Learned estimates of DFT results for materials that may not exist (not calculations).

Compound & Space group & Method & Predicted band gap E$_{g}$ [eV] \\
\hline
CuGeZn$_{3}$ & P2$_{1}$3 & ML-r2SCAN & 0.00 \\
Fe$_{2}$SBr$_{2}$ & Fmm2 & ML-r2SCAN & 0.86 \\